These calculated values have been blurred a little, so none is exact.

The entry for H as an interstitial at the interface of In0.5Ga0.5P on GaAs(001) (1.56×10¹⁴ per cm²) records the approximate r²SCAN segregation energy from bulk GaAs as about -0.32 eV.
At the approximate r²SCAN level, the E(impurity at interface) − E(impurity in bulk Ge) for the Ge/Si$_{0.25}$Ge$_{0.75}$(001) heterojunction with an interfacial Ge or Si atom replaced by N (0.79×10¹⁴ per cm²) (remark: another sort of site lies lower; the alloy is an ordered stand-in) is about -0.11 eV.
The approximate r²SCAN value of the segregation energy from bulk Si$_{0.75}$Ge$_{0.25}$ for the Si$_{0.75}$Ge$_{0.25}$/Si(110) heterojunction with In on an interfacial Ge or Si site (0.6×10¹⁴ per cm²) (remark: the alloy is an ordered stand-in) is 0.0 eV.
Question: For Zn in place of Ga or In at the interface of In0.5Ga0.5As on InP(001) (0.72×10¹⁴ per cm²), what is the segregation energy from bulk In$_{0.5}$Ga$_{0.5}$As in approximate r²SCAN? Answer: about 0.02 eV.
In approximate HSE, the segregation energy from bulk GaAs associated with F as an interstitial at the interface of GaAs on Ge(110) (1.46×10¹⁴ per cm²) is -0.20 eV.
